Machine-learning estimates, not calculations

{"compound": "sinoite (Si2N2O)", "system": "Mo on the Si sublattice with an interstitial N atom as its nearest neighbour", "method": "ML-estimated HSE06", "stabilization energy of the pair in Mo_Si(0) + N_i(0) → Mo_Si–N_i(0) [eV]": 1.82}
{"compound": "hafnon, HfSiO4", "system": "nearest-neighbor pair of P on the Si site and Mg substituting for Hf", "method": "ML-HSE06", "binding energy, neutral complex from neutral partners [eV]": 6.31}
{"compound": "diamond-cubic Ge", "space_group": "Fd-3m", "system": "interstitial Li next to interstitial Li", "method": "ML-predicted HSE06", "neutral complex dissociation energy [eV]": 0}
{"compound": "zircon (ZrSiO4)", "system": "B at a Zr site next to a Nb_Zr substitution", "method": "estimated HSE06", "complex binding energy, B_Zr(-1) + Nb_Zr(-1) → B_Zr–Nb_Zr(-2) [eV]": 0.13}